Values estimated by a neural network:

Hf(0001)/h-BN monolayer contact
functional: ML-r²SCAN+rVV10
unrelaxed work of adhesion: 1.55 J/m2

Bi(0001)/GaS monolayer contact
functional: ML-r²SCAN+rVV10
unrelaxed work of adhesion: 0.21 J/m2